Q: What does ML-r2SCAN give for CaY3SiSb2O11 (P2/m) (at 300 K)?
A: The lattice thermal conductivity is 2.2 W/(m K).

Task: estimate the ML-r2SCAN result for Cs3Ga10Bi3As6Se12 (Pm) (at 300 kelvin).
Answer: lattice thermal conductivity 1.1 W/(m K)